Estimates from a network trained on simulations (not first-principles results).

## Nb2CO in P63/mmc
ML-r2SCAN results
max. plasma freq.: 5.24 eV

## BiIrSe (bismuth iridium selenide) in P2$_1$3, No. 198, N$_{Se}$
ML-DD-RSH-CAM results
remark: further charges may be stable
(+1/0) charge transition level below the CBM: 0.81 eV

## AcSbP$_4$O$_{14}$ in Pna2$_1$, No. 33
ML-DD-r²SCANH with spin-orbit coupling results
lowest direct band-to-band transition energy minus band gap in DD-r2SCANH: 0.011 eV

## SrPtTeO6 in P312
ML-r2SCAN results
vibrational free energy F$_{vib}$ at T = 298 K: 43 meV/atom

## ZrH$_2$ (zirconium dihydride) in I4/mmm, No. 139
ML-r2SCAN results
elastic stiffness C13: 109 GPa

## ZrCo$_3$ intermetallic in P6$_3$/mmc, No. 194, Va$_{Co}$ (q = 0), Co-rich growth conditions
ML-r2SCAN results
formation energy before relaxation: 1.43 eV

## AuAc$_4$Te$_2$Se in P2/m, No. 10
ML-r²SCAN+rVV10 results
Poisson's ratio ν: 0.310

## RhKAsO$_6$ in P312, No. 149
ML-r2SCAN results
elastic stiffness C13: 24 GPa

## BiTeCl (bismuth tellurochloride) in P6$_3$mc, No. 186
ML-r²SCAN + spin-orbit coupling results
SOC-corrected r2SCAN band gap: 0.69 eV

## Pd$_3$BiSb$_8$ (palladium bismuth antimonide) in R-3, No. 148
ML-r2SCAN results
R at λ = 550 nm: 63.6 %

## KGe3N4 in Aea2
ML-r²SCAN+rVV10 results
Young's modulus E: 188 GPa

## LaPdZnC2 in I-4m2
ML-r2SCAN results
elastic stiffness C44: 54.7 GPa

## V$_3$Nb$_2$Mo$_3$ intermetallic in Immm, No. 71
ML-r2SCAN results
abs. cross section per particle volume (small sphere in water, 400–700 nm): 10.5 μm²/μm³

## LaTiSbO6 in P-1
ML-r2SCAN results
elastic stiffness C13: 91 GPa

## LiCl4 in C2/m
ML-HSE06 results
estimated fundamental gap including spin–orbit effects: 3.32 eV

## YPdPtZn intermetallic in R3m, No. 160
ML-r2SCAN results
real dielectric function ε$_1$(633 nm): -6.3